{"compound": "CaCd3Se4", "space_group": "P-43m, no. 215", "system": "Cd_Se, in the growth that favours it most", "method": "ML-r²SCAN+rVV10 with HSE06 band edges", "remark": "further charges may be stable", "defect formation energy at mid-gap [eV]": 1.49}
{"compound": "germanous oxide", "space_group": "P212121, no. 19", "system": "H_i", "method": "an ML model of the study of a defect (r²SCAN, against HSE06's band edges)", "remark": "further charges may be stable", "ΔH_f of the defect at E_F = E_VBM + E_g/2 in its most favorable growth limit [eV]": 1.51}
{"compound": "HgV2TeO8", "space_group": "P21/c, no. 14", "system": "Ge_O", "method": "an ML model of the study of a defect (r²SCAN, against HSE06's band edges)", "remark": "further charges may be stable", "ΔH_f of the defect at E_F = E_VBM + E_g/2 in its most favorable growth limit [eV]": 4.55}
{"compound": "copper thiogallate", "space_group": "I-42d, no. 122", "system": "P_S, in the growth that favours it most", "method": "ML-r²SCAN with HSE06 band edges", "remark": "further charges may be stable", "defect formation energy at mid-gap [eV]": 0.53}
{"compound": "InAs", "space_group": "F-43m", "system": "Ir on In's site", "method": "an ML model of the study of a defect (r²SCAN+rVV10, against HSE06's band edges)", "remark": "further charges may be stable", "ΔH_f of the defect at E_F = E_VBM + E_g/2 in its most favorable growth limit [eV]": 2.44}
{"compound": "SbPSe4", "space_group": "P-1, no. 2", "system": "Va_Sb, in the growth that favours it most", "method": "ML-r²SCAN+rVV10 with HSE06 band edges", "remark": "further charges may be stable", "defect formation energy at mid-gap [eV]": 0.37}
{"compound": "Ba3Tl4Bi3B3Te12S3", "space_group": "C2/m, no. 12", "system": "Cl_i, in the growth that favours it most", "method": "ML-r²SCAN with HSE06 band edges", "remark": "further charges may be stable", "defect formation energy at mid-gap [eV]": 1.35}
{"compound": "YScO2Se", "space_group": "P21/m", "system": "Sn on Sc's site, in the growth that favours it most", "method": "ML-r²SCAN with HSE06 band edges", "remark": "further charges may be stable", "defect formation energy at mid-gap [eV]": 0.90}
{"compound": "zinc oxysulphate", "space_group": "P21/m, no. 11", "system": "N_O, in the growth that favours it most", "method": "ML-r²SCAN with HSE06 band edges", "remark": "further charges may be stable", "defect formation energy at mid-gap [eV]": 2.97}
{"compound": "CaIn2Se4", "space_group": "Fddd", "system": "interstitial H, in the growth that favours it most", "method": "ML-r²SCAN with HSE06 band edges", "remark": "further charges may be stable", "defect formation energy at mid-gap [eV]": 1.55}
{"compound": "Ag2Ga2Te3S", "space_group": "C2, no. 5", "system": "Ga_Ag, in the growth that favours it most", "method": "ML-r²SCAN with HSE06 band edges", "remark": "further charges may be stable", "defect formation energy at mid-gap [eV]": 1.35}
{"compound": "SnGe2Si", "space_group": "I-42d, no. 122", "system": "H_i", "method": "an ML model of the study of a defect (r²SCAN, against HSE06's band edges)", "remark": "further charges may be stable", "ΔH_f of the defect at E_F = E_VBM + E_g/2 in its most favorable growth limit [eV]": 1.88}
{"compound": "BaBe(TiO3)2", "space_group": "R-3c, no. 167", "system": "O_i, in the growth that favours it most", "method": "ML-r²SCAN with HSE06 band edges", "remark": "further charges may be stable", "defect formation energy at mid-gap [eV]": 2.01}
{"compound": "Al2SbAs", "space_group": "I-42d", "system": "interstitial H, in the growth that favours it most", "method": "ML-r²SCAN+rVV10 with HSE06 band edges", "remark": "further charges may be stable", "defect formation energy at mid-gap [eV]": 1.69}
{"compound": "caesium tetrafluoroargentate(III)", "space_group": "Cmc21, no. 36", "system": "Va_Cs, in the growth that favours it most", "method": "ML-r²SCAN with HSE06 band edges", "remark": "further charges may be stable", "defect formation energy at mid-gap [eV]": 1.62}
{"compound": "Ga2TeS2", "space_group": "Cc, no. 9", "system": "Si_Ga, in the growth that favours it most", "method": "ML-r²SCAN+rVV10 with HSE06 band edges", "remark": "further charges may be stable", "defect formation energy at mid-gap [eV]": 0.80}
{"compound": "Pa2MoO8", "space_group": "P1, no. 1", "system": "Va_O, in the growth that favours it most", "method": "ML-r²SCAN with HSE06 band edges", "remark": "further charges may be stable", "defect formation energy at mid-gap [eV]": -0.45}
{"compound": "Ga2SbAs", "space_group": "P-4m2, no. 115", "system": "O_Sb, in the growth that favours it most", "method": "ML-r²SCAN+rVV10 with HSE06 band edges", "remark": "further charges may be stable", "defect formation energy at mid-gap [eV]": 2.13}
{"compound": "BiIrSe", "space_group": "P213, no. 198", "system": "Sb_Se, in the growth that favours it most", "method": "ML-r²SCAN with HSE06 band edges", "remark": "further charges may be stable", "defect formation energy at mid-gap [eV]": 0.69}
{"compound": "zinc monoselenide", "space_group": "P6422, no. 181", "system": "C_i", "method": "an ML model of the study of a defect (r²SCAN+rVV10, against HSE06's band edges)", "remark": "further charges may be stable", "ΔH_f of the defect at E_F = E_VBM + E_g/2 in its most favorable growth limit [eV]": 4.69}
{"compound": "platinum disulphide", "space_group": "P-3m1, no. 164", "system": "Se_S, in the growth that favours it most", "method": "ML-r²SCAN+rVV10 with HSE06 band edges", "remark": "further charges may be stable", "defect formation energy at mid-gap [eV]": 0.04}
{"compound": "HgGa4P4Te", "space_group": "R3m, no. 160", "system": "Te_P, in the growth that favours it most", "method": "ML-r²SCAN with HSE06 band edges", "remark": "further charges may be stable", "defect formation energy at mid-gap [eV]": 1.13}
{"compound": "Cu2Al2Te3S", "space_group": "C2, no. 5", "system": "Mg_Al, in the growth that favours it most", "method": "ML-r²SCAN+rVV10 with HSE06 band edges", "remark": "further charges may be stable", "defect formation energy at mid-gap [eV]": 0.27}
{"compound": "Cd4SeS3", "space_group": "Pmn21, no. 31", "system": "Hf_Se", "method": "an ML model of the study of a defect (r²SCAN+rVV10, against HSE06's band edges)", "remark": "further charges may be stable", "ΔH_f of the defect at E_F = E_VBM + E_g/2 in its most favorable growth limit [eV]": 2.81}
{"compound": "monocalcium dialuminate", "space_group": "C2/c, no. 15", "system": "Bi_O, in the growth that favours it most", "method": "ML-r²SCAN with HSE06 band edges", "remark": "further charges may be stable", "defect formation energy at mid-gap [eV]": 3.46}
{"compound": "BeZnSi2P4", "space_group": "I-4, no. 82", "system": "Va_Zn, in the growth that favours it most", "method": "ML-r²SCAN with HSE06 band edges", "remark": "further charges may be stable", "defect formation energy at mid-gap [eV]": 2.10}
{"compound": "hexaindium heptasulfide", "space_group": "P21/m, no. 11", "system": "F_S, in the growth that favours it most", "method": "ML-r²SCAN with HSE06 band edges", "remark": "further charges may be stable", "defect formation energy at mid-gap [eV]": 0.58}
{"compound": "CuBeGaSe3", "space_group": "Cm, no. 8", "system": "Ni_Cu, in the growth that favours it most", "method": "ML-r²SCAN with HSE06 band edges", "remark": "further charges may be stable", "defect formation energy at mid-gap [eV]": 0.55}
{"compound": "Sr2InTaO6", "space_group": "C2/m, no. 12", "system": "Co_Ta, in the growth that favours it most", "method": "ML-r²SCAN with HSE06 band edges", "remark": "further charges may be stable", "defect formation energy at mid-gap [eV]": 0.19}
{"compound": "HoY7O12", "space_group": "I212121, no. 24", "system": "Bi_i", "method": "an ML model of the study of a defect (r²SCAN, against HSE06's band edges)", "remark": "further charges may be stable", "ΔH_f of the defect at E_F = E_VBM + E_g/2 in its most favorable growth limit [eV]": 4.03}
{"compound": "YF3", "space_group": "Cmcm", "system": "interstitial Y, in the growth that favours it most", "method": "ML-r²SCAN with HSE06 band edges", "remark": "further charges may be stable", "defect formation energy at mid-gap [eV]": -1.46}
{"compound": "Ag2Ga2Se3S", "space_group": "C2", "system": "Cu on Ag's site", "method": "an ML model of the study of a defect (r²SCAN, against HSE06's band edges)", "remark": "further charges may be stable", "ΔH_f of the defect at E_F = E_VBM + E_g/2 in its most favorable growth limit [eV]": 0.13}